formula & symmetry & theory & result \\
\hline
SrPd & Cmcm & ML-r2SCAN meta-GGA & average linear thermal expansivity at room temperature 16.5 ppm/K \\
Gd3InO6 & R-3 & ML-r2SCAN meta-GGA & average linear thermal expansivity at room temperature 6.4 ppm/K \\
TlSbO4 & P21/c & ML-r²SCAN, quasi-harmonic to first order & mean linear thermal expansion coefficient at room temperature from r2SCAN 4.9 ppm/K \\
Zr3Sr4Zn2 & Cccm & ML-r²SCAN+rVV10, quasi-harmonic to first order & mean linear thermal expansion coefficient at room temperature from r2SCAN 14.2 ppm/K \\
CaGe4O9 & P321 & ML-r2SCAN meta-GGA & average linear thermal expansivity at room temperature 6.1 ppm/K \\
Ni3Nb6Te11 & P-3m1 & ML-r2SCAN meta-GGA & average linear thermal expansivity at room temperature 12.1 ppm/K \\
Cs3Y3Hf8Sn2O26 & P-1 & ML-r²SCAN, quasi-harmonic to first order & mean linear thermal expansion coefficient at room temperature from r2SCAN 7.5 ppm/K \\
MgIr2Al2 & P4/mbm & ML-r²SCAN, quasi-harmonic to first order & mean linear thermal expansion coefficient at room temperature from r2SCAN 8.9 ppm/K \\
LuZnBiO4 & P63/m & ML-r²SCAN, quasi-harmonic to first order & mean linear thermal expansion coefficient at room temperature from r2SCAN 5.6 ppm/K \\
Ni3Cr & Pm-3m & ML-r²SCAN, quasi-harmonic to first order & mean linear thermal expansion coefficient at room temperature from r2SCAN 11.4 ppm/K \\
La15In4Co3Si2 & Pm & ML-r²SCAN, quasi-harmonic to first order & mean linear thermal expansion coefficient at room temperature from r2SCAN 10.6 ppm/K \\
O2PS & R-3m & ML-r²SCAN, quasi-harmonic to first order & mean linear thermal expansion coefficient at room temperature from r2SCAN 18.2 ppm/K \\
ordered Hg0.5Cd0.5S & P-4m2 & ML-r²SCAN+rVV10 & average linear thermal expansivity at room temperature 3.1 ppm/K \\
HfWMn4 & F-43m & ML-r²SCAN, quasi-harmonic to first order & mean linear thermal expansion coefficient at room temperature from r2SCAN 9.9 ppm/K \\
Ca5Si3 & P63/mcm & ML-r2SCAN meta-GGA & average linear thermal expansivity at room temperature 14.7 ppm/K \\
DyTm3O6 & P-3 & ML-r²SCAN, quasi-harmonic to first order & mean linear thermal expansion coefficient at room temperature from r2SCAN 6.2 ppm/K \\
MnAl2TiO6 & R3 & ML-r²SCAN, quasi-harmonic to first order & mean linear thermal expansion coefficient at room temperature from r2SCAN 7.2 ppm/K \\
strontium metaantimonate & P-31m & ML-r²SCAN, quasi-harmonic to first order & mean linear thermal expansion coefficient at room temperature from r2SCAN 5.4 ppm/K \\
holmium phosphide & Fm-3m & ML-r²SCAN, quasi-harmonic to first order & mean linear thermal expansion coefficient at room temperature from r2SCAN 8.9 ppm/K \\
Ca3Mn3TlVS2O14 & R-3 & ML-r²SCAN, quasi-harmonic to first order & mean linear thermal expansion coefficient at room temperature from r2SCAN 11.7 ppm/K \\
Mn2CrSi2PdPt6 & Cmmm & ML-r2SCAN meta-GGA & average linear thermal expansivity at room temperature 10.0 ppm/K \\
CsPrS2 & R-3m & ML-r2SCAN meta-GGA & average linear thermal expansivity at room temperature 15.0 ppm/K \\
TlAg7Ga8O16 & P1 & ML-r2SCAN meta-GGA & average linear thermal expansivity at room temperature 6.0 ppm/K \\
TiV2MoO10 & P21 & ML-r²SCAN, quasi-harmonic to first order & mean linear thermal expansion coefficient at room temperature from r2SCAN 9.2 ppm/K \\